Output of a DFT surrogate:

Zn2Fe2Sn2Te2Se7 (P-1, No. 2), at T = 300 K / ML-r2SCAN+rVV10 / isotopically pure lattice thermal conductivity 2.53 W/(m K)
PbUSn2S6 (R3, No. 146) / ML-DFT-r2SCAN / electronic permittivity by r2SCAN 10.7
V10CoPdW4 (P21) / ML-DFT-r2SCAN / formation energy -0.08 eV per atom
LiPdF4 (P21/c, No. 14), at T = 300 K / ML-DFT-r2SCAN / isotopically pure lattice thermal conductivity 3.4 W/(m K)
KBa2SrPOTe (Imm2, No. 44), Ba_Sr, at the defect's most favorable μ limit / ML-r2SCAN with HSE06 band edges (remark: further charges may be stable) / formation energy with Fermi level in mid gap 0.17 eV
non-crystalline Zr48La42Hf10 (at.%) / ML-DFT-r2SCAN (remark: a learned potential made the glass) / density 6.97 g/cm³
Li2BeSiSe4 (I-4, No. 82) / ML-DFT-r2SCAN / electron effective mass 0.59 electron masses
P21/c Pt5Se4(001) on Pnma SrIn2O4(001) / ML-r2SCAN+rVV10 with HSE06 band edges (remark: this method failed a lab check) / electron barrier 0.99 eV
amorphous In56Sn26W13Al5 oxide / ML-r2SCAN+rVV10 (remark: a learned potential made the glass) / formation energy -1.92 eV/atom
P3NbF10 (Cmcm) / ML-DFT-r2SCAN / shear modulus 4.64 GPa
PtO2 (Pnnm, No. 58), Si_Pt / ML-r2SCAN with HSE06 band edges (remark: further charges may be stable) / transition level above valence band (+1/0) 0.26 eV
Rb4YGe3S8 (R-3m, No. 166) / ML-DFT-HSE06 / estimated band gap 0.70 eV